Surrogate-model predictions for known or invented materials (not calculations)

Crystal & Method & Remark & Electron injection barrier [eV] \\
\hline
monolayer α-In2Se3 (octahedral In down) on Co(0001) & ML-r2SCAN+rVV10 with HSE06 band edges & this method failed a lab check & -0.31 \\
RuO$_2$(110)/1L GeS contact & ML-r2SCAN+rVV10 with HSE06 band edges & this method failed a lab check & 1.50 \\
Rh(111)/1L WSSe (S side down) contact & ML-r2SCAN+rVV10 with HSE06 band edges & this method failed a lab check & 0.80 \\
monolayer antimonene on Ru(10-11) & ML-r2SCAN+rVV10 with HSE06 band edges & this method failed a lab check & 0.95 \\
In(101)/1L SnS contact & ML-r2SCAN+rVV10 with HSE06 band edges & this method failed a lab check & 0.76 \\
Cu(111)/1L SnO contact & ML-r2SCAN+rVV10 with HSE06 band edges & this method failed a lab check & 1.47 \\
monolayer WSSe (S side down) on ZrSiS & ML-r2SCAN+rVV10 with HSE06 band edges & this method failed a lab check & 0.88 \\
monolayer PbI2 on Ta(100) & ML-r2SCAN+rVV10 with HSE06 band edges & this method failed a lab check & 1.16 \\
Ca$_2$N/1L BiOI contact & ML-r2SCAN+rVV10 with HSE06 band edges & this method failed a lab check & -0.73 \\
Cd(0001)/1L BiOCl contact & ML-r2SCAN+rVV10 with HSE06 band edges & this method failed a lab check & -0.36 \\
monolayer α-In2Se3 (octahedral In down) on Cu(110) & ML-r2SCAN+rVV10 with HSE06 band edges & this method failed a lab check & -0.49 \\
CoSi$_2$(110)/1L MoS$_2$ contact & ML-r2SCAN+rVV10 with HSE06 band edges & this method failed a lab check & 0.58 \\
Hf(10$\bar{1}$0)/1L WSi$_2$N$_4$ contact & ML-r2SCAN+rVV10 with HSE06 band edges & this method failed a lab check & 0.28 \\
CoSi$_2$(111)/1L MoTe$_2$ contact & ML-r2SCAN+rVV10 with HSE06 band edges & this method failed a lab check & 1.08 \\
AuIn$_2$(111)/1L phosphorene contact & ML-r2SCAN+rVV10 with HSE06 band edges & this method failed a lab check & 0.37 \\
CuZn(110)/1L MoS$_2$ contact & ML-r2SCAN+rVV10 with HSE06 band edges & this method failed a lab check & 0.47 \\
monolayer PtS2 on Al(110) & ML-r2SCAN+rVV10 with HSE06 band edges & this method failed a lab check & 0.97 \\
Hf(0001)/1L InSe contact & ML-r2SCAN+rVV10 with HSE06 band edges & this method failed a lab check & 0.98 \\
PdBi$_2$/1L GaSe contact & ML-r2SCAN+rVV10 with HSE06 band edges & this method failed a lab check & 0.51 \\
CuZn(110)/1L MoSe$_2$ contact & ML-r2SCAN+rVV10 with HSE06 band edges & this method failed a lab check & 0.58 \\
PdBi$_2$/1L SnSe$_2$ contact & ML-r2SCAN+rVV10 with HSE06 band edges & this method failed a lab check & 0.08 \\
Au(111)/1L GeSe contact & ML-r2SCAN+rVV10 with HSE06 band edges & this method failed a lab check & 1.18 \\
RhTe$_2$/1L ZrS$_2$ contact & ML-r2SCAN+rVV10 with HSE06 band edges & this method failed a lab check & 0.31 \\
TaSe$_2$/1L ZrNCl contact & ML-r2SCAN+rVV10 with HSE06 band edges & this method failed a lab check & 0.99 \\